Task: estimate the ML-r2SCAN result for an amorphous SiO$_2$/HfO$_2$ stack with an oxide layer whose cations are 75% zirconium and 25% rubidium (remark: a learned potential made the glass; this method failed a lab check; the HfO2 is largely crystalline).
Answer: threshold shift -0.674 V

Task: estimate the ML-r2SCAN result for an amorphous SiO$_2$/HfO$_2$ stack with an oxide layer whose cations are 50% molybdenum and 50% cerium (remark: a learned potential made the glass; this method failed a lab check; the HfO2 is largely crystalline).
Answer: threshold shift -0.460 V

Q: What does ML-r2SCAN give for an amorphous SiO$_2$/HfO$_2$ stack with an oxide layer whose cations are 50% tin and 50% holmium (remark: a learned potential made the glass; this method failed a lab check; the HfO2 is largely crystalline)?
A: The threshold shift is -0.177 V.

Q: What does ML-r2SCAN give for an amorphous SiO$_2$/HfO$_2$ stack with an oxide layer whose cations are 75% terbium and 25% tantalum (remark: a learned potential made the glass; this method failed a lab check; the HfO2 is largely crystalline)?
A: The threshold shift is -0.288 V.

Task: estimate the ML-r2SCAN result for an amorphous SiO$_2$/HfO$_2$ stack with an oxide layer whose cations are 75% gadolinium and 25% promethium (remark: a learned potential made the glass; this method failed a lab check; the HfO2 is largely crystalline).
Answer: threshold shift -0.477 V

Q: What does ML-r2SCAN give for an amorphous SiO$_2$/HfO$_2$ stack with an oxide layer whose cations are 50% lithium and 50% molybdenum (remark: a learned potential made the glass; this method failed a lab check; the HfO2 is largely crystalline)?
A: The threshold shift is -0.761 V.

Task: estimate the ML-r2SCAN result for amorphous SiO2/HfO2 with an oxide layer of 75% Ac and 25% Be (remark: a learned potential made the glass; this method failed a lab check; the HfO2 is largely crystalline).
Answer: threshold shift -0.493 V

Task: estimate the ML-r2SCAN result for an amorphous SiO$_2$/HfO$_2$ stack with an oxide layer whose cations are 50% polonium and 50% cerium (remark: a learned potential made the glass; this method failed a lab check; the HfO2 is largely crystalline).
Answer: threshold shift -0.716 V

Task: estimate the ML-r2SCAN result for an amorphous SiO$_2$/HfO$_2$ stack with an oxide layer whose cations are 75% barium and 25% technetium (remark: a learned potential made the glass; this method failed a lab check; the HfO2 is largely crystalline).
Answer: threshold shift -1.055 V

Task: estimate the ML-r2SCAN result for an amorphous SiO$_2$/HfO$_2$ stack with an oxide layer whose cations are 75% tin and 25% sodium (remark: a learned potential made the glass; this method failed a lab check; the HfO2 is largely crystalline).
Answer: threshold shift -0.449 V

Task: estimate the ML-r2SCAN result for an amorphous SiO$_2$/HfO$_2$ stack with an oxide layer whose cations are 50% polonium and 50% lead (remark: a learned potential made the glass; this method failed a lab check; the HfO2 is largely crystalline).
Answer: threshold shift -0.901 V

Q: What does ML-r2SCAN give for amorphous SiO2/HfO2 with an oxide layer of 75% Rb and 25% Ta (remark: a learned potential made the glass; this method failed a lab check; the HfO2 is largely crystalline)?
A: The threshold shift is -1.589 V.

Task: estimate the ML-r2SCAN result for an amorphous SiO$_2$/HfO$_2$ stack with an oxide layer whose cations are 50% lutetium and 50% niobium at a combined areal density of 3.6×10¹⁴ cm⁻² (remark: a learned potential made the glass; this method failed a lab check; the HfO2 is largely crystalline).
Answer: threshold shift -0.066 V

Q: What does ML-r2SCAN give for an amorphous SiO$_2$/HfO$_2$ stack with an oxide layer whose cations are 75% aluminum and 25% tellurium (remark: a learned potential made the glass; this method failed a lab check; the HfO2 is largely crystalline)?
A: The threshold shift is -0.069 V.

Task: estimate the ML-r2SCAN result for an amorphous SiO$_2$/HfO$_2$ stack with an oxide layer whose cations are 75% actinium and 25% carbon (remark: a learned potential made the glass; this method failed a lab check; the HfO2 is largely crystalline).
Answer: threshold shift -0.616 V

Task: estimate the ML-r2SCAN result for amorphous SiO2/HfO2 with an oxide layer of 50% Ag and 50% Sr, at 10.9×10¹⁴ cations/cm² (remark: a learned potential made the glass; this method failed a lab check; the HfO2 is largely crystalline).
Answer: threshold shift -1.169 V

Q: What does ML-r2SCAN give for an amorphous SiO$_2$/HfO$_2$ stack with an oxide layer whose cations are 50% silver and 50% yttrium at a combined areal density of 10.9×10¹⁴ cm⁻² (remark: a learned potential made the glass; this method failed a lab check; the HfO2 is largely crystalline)?
A: The threshold shift is -0.855 V.

Q: What does ML-r2SCAN give for amorphous SiO2/HfO2 with an oxide layer of 50% Ca and 50% W, at 3.6×10¹⁴ cations/cm² (remark: a learned potential made the glass; this method failed a lab check; the HfO2 is largely crystalline)?
A: The threshold shift is -0.493 V.

Task: estimate the ML-r2SCAN result for an amorphous SiO$_2$/HfO$_2$ stack with an oxide layer whose cations are 50% boron and 50% lithium (remark: a learned potential made the glass; this method failed a lab check; the HfO2 is largely crystalline).
Answer: threshold shift -0.714 V

Task: estimate the ML-r2SCAN result for an amorphous SiO$_2$/HfO$_2$ stack with an oxide layer whose cations are 50% lithium and 50% thorium (remark: a learned potential made the glass; this method failed a lab check; the HfO2 is largely crystalline).
Answer: threshold shift -0.705 V

Task: estimate the ML-r2SCAN result for an amorphous SiO$_2$/HfO$_2$ stack with an oxide layer whose cations are 75% scandium and 25% samarium (remark: a learned potential made the glass; this method failed a lab check; the HfO2 is largely crystalline).
Answer: threshold shift -0.225 V

Task: estimate the ML-r2SCAN result for an amorphous SiO$_2$/HfO$_2$ stack with an oxide layer whose cations are 50% magnesium and 50% yttrium at a combined areal density of 3.6×10¹⁴ cm⁻² (remark: a learned potential made the glass; this method failed a lab check; the HfO2 is largely crystalline).
Answer: threshold shift -0.371 V

Q: What does ML-r2SCAN give for a-SiO$_2$/MoO_x/a-HfO$_2$ (remark: a learned potential made the glass; this method failed a lab check; the HfO2 is largely crystalline)?
A: The threshold shift is -0.245 V.

Q: What does ML-r2SCAN give for an amorphous SiO$_2$/HfO$_2$ stack with an oxide layer whose cations are 75% neodymium and 25% silver (remark: a learned potential made the glass; this method failed a lab check; the HfO2 is largely crystalline)?
A: The threshold shift is -0.780 V.